These calculated values have been blurred a little, so none is exact

α-Al2O3, C substituting for O immediately neighbouring an interstitial Cu atom
functional: approximate HSE06
remark: the host may rearrange around C_O–Cu_i(-3); a level of C_O–Cu_i may be missing
-1/-3 thermodynamic level (from VBM): 7.56 eV